| formula | space group | case | method | remark | E_f(q = 0, E_F = E_VBM) [eV] |
|---|---|---|---|---|---|
| BaMg5As4 | P-3m1, trigonal | Fe_Mg center, at the allowed chemical potentials that minimize its formation energy | ML-r2SCAN with HSE06 band edges | further charges may be stable | 0.91 |
| Zn3WN4 | P-43m | interstitial H, in the growth that favours it most | ML-r2SCAN with HSE06 band edges | further charges may be stable | 2.50 |
| BaZn4Te4Se | Imm2, orthorhombic | Ba_Zn center, at the allowed chemical potentials that minimize its formation energy | ML-r2SCAN+rVV10 with HSE06 band edges | further charges may be stable | 1.86 |
| MgAl2SiN4 | I-42m | C on N's site, in the growth that favours it most | ML-r2SCAN with HSE06 band edges | further charges may be stable | 1.97 |
| Nb2O5 | C2/c, monoclinic | C_O center, at the allowed chemical potentials that minimize its formation energy | ML-r2SCAN with HSE06 band edges | further charges may be stable | 4.72 |
| CaP10 | Cmc21, orthorhombic | C_P center, at the allowed chemical potentials that minimize its formation energy | ML-r2SCAN with HSE06 band edges | further charges may be stable | 2.22 |
| Bi2Se3 | R-3m, rhombohedral | Eu_Bi center, at the allowed chemical potentials that minimize its formation energy | ML-r2SCAN+rVV10 with HSE06 band edges | further charges may be stable | 0.49 |
| Ag2CdSiSe4 | Pmn21, orthorhombic | B_Si center, at the allowed chemical potentials that minimize its formation energy | ML-r2SCAN with HSE06 band edges | further charges may be stable | 1.21 |
| LiAlZnSiTe4 | I-4, tetragonal | Al_Zn center, at the allowed chemical potentials that minimize its formation energy | ML-r2SCAN+rVV10 with HSE06 band edges | further charges may be stable | 1.02 |
| PbTa2O6 | Pm, monoclinic | H_i center, at the allowed chemical potentials that minimize its formation energy | ML-r2SCAN with HSE06 band edges | further charges may be stable | 1.90 |
| BaZn2(AsSe4)2 | P21/c, monoclinic | Cl_Se center, at the allowed chemical potentials that minimize its formation energy | ML-r2SCAN with HSE06 band edges | further charges may be stable | 1.15 |
| Bi2CuSbO6 | P21/c, monoclinic | Sn_Bi center, at the allowed chemical potentials that minimize its formation energy | ML-r2SCAN with HSE06 band edges | further charges may be stable | 2.08 |
| Ag2BeSnS4 | I-4, tetragonal | In_Sn center, at the allowed chemical potentials that minimize its formation energy | ML-r2SCAN with HSE06 band edges | further charges may be stable | 1.13 |
| Zn3TeS2 | Cm, monoclinic | Li_Zn center, at the allowed chemical potentials that minimize its formation energy | ML-r2SCAN with HSE06 band edges | further charges may be stable | 1.01 |
| Rb2Al2Sb3 | Pbca, orthorhombic | Vac_Sb center, at the allowed chemical potentials that minimize its formation energy | ML-r2SCAN with HSE06 band edges | further charges may be stable | 1.65 |
| CdZnSe2 | P-4m2 | Se on Zn's site, in the growth that favours it most | ML-r2SCAN+rVV10 with HSE06 band edges | further charges may be stable | 1.52 |
| ordered Mg0.5Cd0.5Te | R3m, rhombohedral | vanadium replacing Mg, at the allowed chemical potentials that minimize its formation energy | ML-r2SCAN+rVV10 with HSE06 band edges | further charges may be stable | 1.21 |
| BScO3 | Pnma, orthorhombic | Sc_i center, at the allowed chemical potentials that minimize its formation energy | ML-r2SCAN with HSE06 band edges | further charges may be stable | 7.25 |
| TlAl2As3 | Cc | Al on Tl's site, in the growth that favours it most | ML-r2SCAN+rVV10 with HSE06 band edges | further charges may be stable | -0.02 |
| ZnSn2O5 | Cmcm, orthorhombic | Li_Zn center, at the allowed chemical potentials that minimize its formation energy | ML-r2SCAN with HSE06 band edges | further charges may be stable | 1.44 |
| AgZn2YTe4 | I-42m, tetragonal | Vac_Ag center, at the allowed chemical potentials that minimize its formation energy | ML-r2SCAN+rVV10 with HSE06 band edges | further charges may be stable | 0.90 |
| BaZnO2 | P3121, trigonal | N_O center, at the allowed chemical potentials that minimize its formation energy | ML-r2SCAN with HSE06 band edges | further charges may be stable | 2.47 |
| Ba4Hf3SnO12 | P-1 | Si on Sn's site, in the growth that favours it most | ML-r2SCAN with HSE06 band edges | further charges may be stable | 1.84 |
| CaSiO3 | R-3m, rhombohedral | O_i center, at the allowed chemical potentials that minimize its formation energy | ML-r2SCAN with HSE06 band edges | further charges may be stable | 3.61 |